# Estimates from a network trained on simulations for known or invented materials (not first-principles results)

## K2SrHf4O11 [Amm2]
ML-r²SCAN+U results
estimated least direct gap slope with log volume: -1.71 eV

## Au2ZnO4 [#161]
ML-DFT-r2SCAN results
estimated least direct gap slope with log volume: -1.32 eV

## TiBa3SiO7 [#107]
ML-r²SCAN+U results
estimated least direct gap slope with log volume: -0.10 eV

## YAl12B3C12 [P21/m]
ML-DFT-r2SCAN results
estimated least direct gap slope with log volume: 0.51 eV

## Hg2As3Cl [#15]
ML-r²SCAN+rVV10 results
estimated least direct gap slope with log volume: -0.07 eV

## PaCoO3F2 [#63]
ML-r²SCAN+U results
estimated least direct gap slope with log volume: -0.80 eV

## Ag2RaGeSe3S [#1]
ML-r²SCAN+rVV10 results
estimated least direct gap slope with log volume: 1.71 eV

## Ca3SnTe4 [P4/mmm]
ML-r²SCAN+rVV10 results
estimated least direct gap slope with log volume: 2.04 eV

## Zn2Ni(PO4)2 [P-1]
ML-r²SCAN+U results
estimated least direct gap slope with log volume: -1.98 eV

## Sn2ClF3 [#2]
ML-DFT-r2SCAN results
estimated least direct gap slope with log volume: 2.47 eV

## CdBa2SbP [#11]
ML-r²SCAN+rVV10 results
estimated least direct gap slope with log volume: 1.25 eV

## CoZnSr2O4 [#11]
ML-r²SCAN+U results
estimated least direct gap slope with log volume: -1.42 eV

## NbO(PO4) [P4/n]
ML-DFT-r2SCAN results
estimated least direct gap slope with log volume: -0.92 eV

## Pd2SrSiSe4 [#23]
ML-DFT-r2SCAN results
estimated least direct gap slope with log volume: 4.35 eV

## NiSi2B2O8 [#62]
ML-DFT-r2SCAN results
estimated least direct gap slope with log volume: -1.30 eV

## HfLa2MgS6 [#146]
ML-DFT-r2SCAN results
estimated least direct gap slope with log volume: 1.04 eV

## MnTiO4 [Pmc21]
ML-r²SCAN+U results
estimated least direct gap slope with log volume: -2.40 eV

## KF [#139]
ML-r²SCAN+rVV10 results
estimated least direct gap slope with log volume: -5.79 eV

## Cs2Sr2SnTe2Pb [#42]
ML-DFT-r2SCAN results
estimated least direct gap slope with log volume: 0.93 eV

## C4H16Cl2NiN4O8 [#2]
ML-r²SCAN+rVV10 results
estimated least direct gap slope with log volume: 0.32 eV

## CoGa2CrS5 [#2]
ML-DFT-r2SCAN results
estimated least direct gap slope with log volume: 0.60 eV